Properties predicted by machine learning for real and hypothetical materials:

When Zr4Te18Rh2AuO2 in P4mm is calculated with ML-r2SCAN meta-GGA, the unscreened plasma frequency is 2.71 eV.
When the germanium–aluminum anti-site defect pair in Al2Ge3N4 in R-3m (charge: 0) is calculated with ML-r2SCAN meta-GGA, the formation energy of a close antisite pair is 1.19 eV.
We ran ML-r2SCAN+D3 on amorphous Se86Ge9Ga5 (remark: a learned potential made the glass) and found that its predicted band gap excluding tail states is 1.57 eV.
We ran ML-r2SCAN with HSE06 band edges on a missing O atom (VO) in LiAsO2 in C2/m (remark: further charges may be stable) and found that its (−1/0) defect level above the top of the valence band is 3.58 eV.
When PtAs2 (010) in P2/c is calculated with ML-r2SCAN meta-GGA, the ionization energy is 5.28 eV.
We ran ML-r2SCAN+rVV10 on amorphous SnO1.77N0.15 (remark: a learned potential made the glass) and found that its mass density is 6.58 g/cm³.
We ran ML-r2SCAN meta-GGA on ScHfTaNi6 in P63/mmc and found that its bulk resistivity at room temperature is 34.0 μΩ cm.
We ran ML-r2SCAN+rVV10 on the Zn(10-10)/single-layer HfSe2 junction and found that its work of adhesion W_adh for rigid separation is 0.43 J m⁻².
When CuW2O6 in R32 is calculated with ML-r2SCAN meta-GGA, the compression modulus is 217 GPa.
When the Si/Si0.75Ge0.25 heterojunction (substrate: Si0.5Ge0.5(001)) is calculated with ML-HSE06+SOC (remark: this method failed a lab check), the valence band step from Si0.75Ge0.25 to Si is -0.12 eV.
When LiCoPt2 in P4/mmm is calculated with ML-r2SCAN meta-GGA, the bulk resistivity at room temperature is 6.9 μΩ cm.
We ran ML-r2SCAN meta-GGA on RbBe3NbSi3TeO15 in P-1 and found that its hole effective mass m_h* is 7.2 m_0.
We ran ML-r2SCAN meta-GGA on a ScCu2Ga/AlGaAs2(001) Schottky contact and found that its interface energy is 0.11 J m⁻².
We ran ML-r2SCAN+rVV10 with HSE06 band edges on cubic SrPd2(111) on top of trigonal Mg3Sb2(0001) (remark: this method failed a lab check) and found that its Schottky barrier to the conduction band is 0.09 eV.
We ran an ML model of a dielectric-dependent hybrid+SOC on KNbO3/AgNbO3 on BiScO3(001) (remark: this method failed a lab check) and found that its valence band step from AgNbO3 to KNbO3 is -0.56 eV.
When antisite Cu on the Na sublattice (CuNa) in Na3CuSe2 in R-3c (at the chemical potential limit most favorable to the defect) is calculated with ML-r2SCAN with HSE06 band edges (remark: further charges may be stable), the formation energy with the Fermi level at midgap is 0.79 eV.
When P63/mmc MnSb(10-10) on Fm-3m Rh2P(100) is calculated with ML-r2SCAN+rVV10 (remark: this method failed a lab check), the ideal work of separation is 3.00 J m⁻².
We ran ML-r2SCAN+U on ZnNiF4 in I41md and found that its predicted energy band gap is 4.46 eV.
When AlIn3Te2Se8 in P-1 is calculated with ML-r2SCAN+rVV10, the CBM effective mass is 0.45 m_0.
We ran ML-r2SCAN+rVV10 on Cd9Te7Se2 (011) in F222 and found that its ionization energy is 5.64 eV.
We ran ML-DFT (PBEsol) on Tm6C2O2N (0001) in P-3m1 and found that its electron work function is 4.01 eV.
We ran ML-r2SCAN+rVV10 on a learned potential's paths on Be vacancy (V_Be) diffusion in HgBe3Te4 in P-43m (ion charge: 2, path: the easiest) and found that its E_mig is 1.42 eV.
When I-4 ZnIn2Te4(001) on P42/nmc ZrO2(100), fit 3 is calculated with ML-r2SCAN+rVV10 (remark: this method failed a lab check), the ideal work of separation is 0.82 J m⁻².
When InAg6Rh2ClO11 in Fmmm is calculated with ML-r2SCAN meta-GGA, the predicted energy band gap is 0.00 eV.